Estimates from a network trained on simulations (not calculations)

With ML-r²SCAN, we obtain for a neutral missing Cu atom (V_Cu) in tetragonal CoCu (P4/mmm) (Cu-rich chemical potentials) a formation energy of 1.31 eV. With ML-r2SCAN+rVV10, we obtain for a neutral Sb vacancy in Na3SrEu2Sb3 (Amm2) (Sb-rich) a formation energy of 3.77 eV. Calculations on a neutral missing vanadium atom (Va_V) in cubic Gd₂V₂O₇ (Fd3̄m) (V-rich chemical potentials) with ML-r2SCAN+U yield a formation energy of 6.27 eV. With ML-r²SCAN, we obtain for a neutral missing O atom (V_O) in hexagonal Li₂O₂ (P6̄2m) (O-rich chemical potentials) a formation energy of 0.92 eV. Calculations on a neutral missing Pt atom (V_Pt) in hexagonal LaPt₃Be₂ (P6/mmm) (Pt-rich chemical potentials) with ML-GGA-PBEsol yield a formation energy of 2.90 eV. Calculations on a neutral N vacancy in Zr12Ti18Si2B3N15 (P21/m) (N-rich) with ML-r²SCAN yield a formation energy of 3.86 eV. With ML-r²SCAN, we obtain for a neutral missing O atom (V_O) in orthorhombic Ti₃SiO₈ (C222) (O-rich chemical potentials) a formation energy of 4.97 eV. With ML-r2SCAN+U, we obtain for a neutral missing O atom (V_O) in monoclinic Ca₃W₄O₄(PO₄)₅ (Cc) (O-rich chemical potentials) a formation energy of 4.43 eV. Calculations on a neutral S vacancy in Ag2In2SeS3 (C2) (S-rich) with ML-r²SCAN yield a formation energy of 2.01 eV. Calculations on a neutral missing Ir atom (V_Ir) in rhombohedral Y₃HfIr₈ (R3m) (Ir-rich chemical potentials) with ML-r²SCAN yield a formation energy of 1.92 eV. With ML-r²SCAN, we obtain for a neutral missing Pt atom (V_Pt) in hexagonal Fe₃Pt (P6̄m2) (Pt-rich chemical potentials) a formation energy of 2.32 eV. Calculations on a neutral missing Pt atom (V_Pt) in rhombohedral BaSrPtGa (R3m) (Pt-rich chemical potentials) with ML-r²SCAN yield a formation energy of 2.15 eV.